Crystal  Space group  Method  Remark  Result
crystalline NbYC₂/a-HfO₂ interface, with 4.5 O/nm² at the interface  -  ML-r2SCAN meta-GGA  a learned potential made the glass  unrelaxed interfacial separation energy per unit area 3.31 J m-2
cubic Na₂ZnGe  F4̄3m, No. 216  ML-r2SCAN meta-GGA  -  static dielectric constant ε_0 37.8
monoclinic VMoAu(113̄) surface  C2/m, No. 12  ML-r2SCAN meta-GGA  -  vacuum work function 4.62 eV
ZnO/Al₀.₁₂₅Ga₀.₈₇₅N heterostructure, pseudomorphic on GaN(0001)  -  ML-HSE06 with spin–orbit coupling  this method failed a lab check  valence band offset (ZnO relative to Al₀.₁₂₅Ga₀.₈₇₅N) 0.18 eV